Surrogate-model predictions

estimated HSE06 gives Be on Ga's site next to F on P's site in zinc-blende GaP [F-43m] a pair binding energy (energy cost of separating the pair) for neutral defects of 2.05 eV.

ML-estimated HSE06 gives a nearest-neighbor Cu_{Hf}–N_{i} pair in monoclinic HfO2 [#14] (remark: shallow levels aren't counted) an E(3+/2+) - E_VBM of 0.45 eV.

estimated HSE06 predicts that a nearest-neighbor Ag_{Ga}–Ca_{Ga} pair in beta-Ga2O3 has a pair binding energy (energy cost of separating the pair) for Fermi level at the host's own trapped hole's level of 0.34 eV.

ML-predicted HSE06 gives As on C's site next to As on C's site in 4H-SiC [P63mc] a pair binding energy (energy cost of separating the pair) for (As_{C}-As_{C})^{0} from As_{C}^{1+} + As_{C}^{1+} + 2 e⁻ of -0.34 eV.

ML-HSE06 predicts that a nearest-neighbor Sr_{B}–Ta_{B} pair in hexagonal BN (remark: shallow levels aren't counted) has an E_CBM - E(1-/2-) of 0.15 eV.

ML-HSE06 predicts that a nearest-neighbor Ag_{Al}–Na_{Al} pair in alpha-Al2O3 has a pair binding energy (energy cost of separating the pair) for (Ag_{Al}-Na_{Al})^{1-} from Ag_{Al}^{0} + Na_{Al}^{1-} of 1.04 eV.

surrogate r2SCAN gives Vac_{O}-mediated As_{O} diffusion in anatase TiO2 (singly negative) a migration barrier of 2.71 eV.

surrogate HSE06 gives a nearest-neighbor Nb_{Ga}–Be_{i} pair in GaN (gallium nitride) (remark: shallow levels aren't counted) an E(1+/0) - E_VBM of 3.2 eV.

ML-predicted HSE06 predicts that Li on Al's site next to interstitial N in wurtzite AlN [P63mc] (remark: shallow levels aren't counted) has an E(0/1-) - E_VBM of 1.96 eV.

ML-estimated HSE06 gives a nearest-neighbor B_{C}–Zn_{C} pair in C [#227] a pair binding energy (energy cost of separating the pair) for neutral defects of 2.7 eV.

ML-predicted HSE06 predicts that a nearest-neighbor I_{O}–Vac_{O} pair in c-In2O3 (remark: shallow levels aren't counted) has an E_CBM - E(3+/2+) of 0.31 eV.

ML-estimated r2SCAN gives Vac_{Zr}-mediated In_{Zr} diffusion in tetragonal ZrO2 (net charge -5) a migration barrier of 2.84 eV.

ML-estimated HSE06 gives Bi on Ge's site next to Li on Ge's site in diamond-cubic Ge [Fd-3m] a pair binding energy (energy cost of separating the pair) for Fermi energy at mid-gap of 1.08 eV.

estimated HSE06 predicts that Li on Y's site next to interstitial N in cubic Y2O3 [Ia-3] has a pair binding energy (energy cost of separating the pair) for (Li_{Y}-N_{i})^{2-} from Li_{Y}^{2-} + N_{i}^{0} of 0.81 eV.

ML-estimated HSE06 predicts that a C substitutional on O next to the vanadium interstitial in cuprite Cu2O (remark: shallow levels aren't counted) has an E(1+/0) - E_VBM of 0.95 eV.

ML-HSE06 predicts that a nearest-neighbor F_{i}–K_{i} pair in Si (remark: shallow levels aren't counted) has an E(2+/0) - E_VBM of 0.34 eV.

estimated r2SCAN predicts that interstitial Fe (Fe_{i}) diffusion in bixbyite Sc2O3 (triply positive) has a migration barrier of 1.53 eV.

ML-predicted HSE06 predicts that a nearest-neighbor Re_{B}–As_{i} pair in cubic BAs has a pair binding energy (energy cost of separating the pair) for (Re_{B}-As_{i})^{1-} from Re_{B}^{0} + As_{i}^{1-} of 1.17 eV.

ML-estimated r2SCAN gives Vac_{Ca}-mediated Sr_{Ca} diffusion in fluorite-type CaF2 (doubly negative) a migration barrier of 2.34 eV.

ML-estimated HSE06 gives a nearest-neighbor Ti_{W}–Cr_{i} pair in tungstenite (WS2) [#194] a pair binding energy (energy cost of separating the pair) for (Ti_{W}-Cr_{i})^{0} from Ti_{W}^{2-} + Cr_{i}^{2+} of 2.26 eV.

surrogate HSE06 predicts that a nearest-neighbor As_{Si}–Ta_{Si} pair in beta-Si3N4 has a pair binding energy (energy cost of separating the pair) for (As_{Si}-Ta_{Si})^{1-} from As_{Si}^{1-} + Ta_{Si}^{0} of 1.06 eV.

ML-estimated r2SCAN gives Ca migration by the interstitial mechanism in GeO2 [P42/mnm] (rutile, charge +2) a migration barrier of 0.4 eV.

estimated HSE06 predicts that manganese replacing gallium neighboring bromine replacing arsenic in zinc blende gallium arsenide (remark: shallow levels aren't counted) has an E_CBM - E(1+/1-) of 0.08 eV.

ML-HSE06 predicts that F on O's site next to S on O's site in hexagonal La2O3 [P-3m1] has a pair binding energy (energy cost of separating the pair) for (F_{O}-S_{O})^{1+} from F_{O}^{1+} + S_{O}^{0} of 0.19 eV.

ML-HSE06 predicts that a nearest-neighbor K_{i}–Li_{i} pair in alpha-quartz SiO2 [#154] has a pair binding energy (energy cost of separating the pair) for (K_{i}-Li_{i})^{2+} from K_{i}^{1+} + Li_{i}^{1+} of -1.02 eV.

ML-predicted HSE06 gives a nearest-neighbor Cl_{Te}–H_{i} pair in ZnTe (zinc telluride) a pair binding energy (energy cost of separating the pair) for (Cl_{Te}-H_{i})^{2-} from Cl_{Te}^{1-} + H_{i}^{1-} of 0.33 eV.

estimated HSE06 gives a nearest-neighbor Zr_{Sn}–Cr_{i} pair in romarchite (SnO) (remark: shallow levels aren't counted) an E(2+/1+) - E_VBM of 0.47 eV.